Task: estimate the ML-r2SCAN+rVV10 result for 2L-Sb₂TeSe₂ (remark: this method failed a lab check).
Answer: work of adhesion 0.311 J/m2